Estimates for ideal, clean interfaces

Formula & Functional & Remark & Result \\
\hline
Fd-3m Fe3O4(100) on Fd-3m Ge(100) & surrogate r²SCAN+rVV10 & this method failed a lab check: work of separation & work of interfacial separation 1.5 J/m2 \\
δ-Ni₂Si(100)/cubic BaS(100) stack & surrogate r²SCAN+rVV10 & this method failed a lab check: work of separation & work of interfacial separation 1.15 J/m2 \\
Na(110) coating on PdCoO₂(011̄2) & surrogate r²SCAN+rVV10 & this method has passed no lab check, and failed one on pairs that react & work of separation (WoS) 1.45 J/m2 \\
R-3m Bi2Te2S(0001) on Pnnm FeSe2(010) & surrogate r²SCAN+rVV10 & - & work of interfacial separation 0.33 J/m2 \\
hexagonal WSe₂(0001)/tetragonal Sr₂ZnN₂(001) stack & surrogate r²SCAN+rVV10 & - & work of interfacial separation 0.51 J/m2 \\
Fm-3m Pt(111) on P42/nmc ZrO2(001) & surrogate r²SCAN+rVV10 & this method failed a lab check: work of separation & work of interfacial separation 1.42 J/m2 \\
Im-3m Ir3Ge7(110) on C2/c Ta6S(001) & surrogate r²SCAN+rVV10 & - & work of interfacial separation 4.82 J/m2 \\
hexagonal Ti(101̄0)/hexagonal TaS₂(0001) stack & surrogate r²SCAN+rVV10 & - & work of interfacial separation 3.27 J/m2 \\
Pnma PtSi(011) on I4/mcm Co2B(110) & surrogate r²SCAN+rVV10 & - & work of interfacial separation 4.26 J/m2 \\
P63/mmc Mo2GaC(10-10) on Pnnm CuSe2(101) & surrogate r²SCAN+rVV10 & - & work of interfacial separation 1.29 J/m2 \\
rhombohedral Ni₃C(112̄3)/hexagonal Ru(0001) stack & surrogate r²SCAN+rVV10 & - & work of interfacial separation 4.68 J/m2 \\
fcc Rh(111)/tetragonal HgCdTe₂(100) [zincblende (110)] stack & surrogate r²SCAN+rVV10 & this method failed a lab check: work of separation & work of interfacial separation 1.81 J/m2 \\